* nickel sulfide (Ni17S18) [C2/m]: ML-r2SCAN shear modulus 49.0 GPa
* a-Se53As43Sb4: ML-r²SCAN+rVV10 (remark: a learned potential made the glass) density 4.52 g/cc